| Formula | Space group | Method | ω_p [eV] |
|---|---|---|---|
| Y3IrPt2In2Sn | P3m1 | ML-DFT-r2SCAN | 3.5 |
| Mn6Si5Ti | #71 | ML-DFT-r2SCAN | 2.6 |